Neural-network predictions for possibly hypothetical materials (not first-principles results).

Formula  Space group  Case  Theory  Remark  Result
LiCu2AsS4  P3121  temperature: 300  ML-DFT (r2SCAN)  -  isotopically pure average lattice thermal conductivity at room temperature (r2SCAN, BTE) 2.49 W/mK
amorphous GeO2 on monolayer MoS2  -  -  ML-r2SCAN with hybrid band edges  a learned potential made the glass; this method failed a lab check  conduction-band offset ΔEc (insulator relative to the semiconductor) 0.81 eV